Rough figures, taken from calculations and perturbed at random

Compound; Space group; System; Theory; Remark; Binding energy (Fermi level at the host's own trapped hole's level, positive means attraction) [eV]
hafnium(IV) oxide; #29; magnesium–scandium complex (Mg_Hf–Sc_Hf); approximate DFT-HSE06; "the host may rearrange around Mg_Hf–Sc_Hf(+1); the host may rearrange around Mg_Hf(+1); the host may rearrange around Sc_Hf(+1)"; 0.68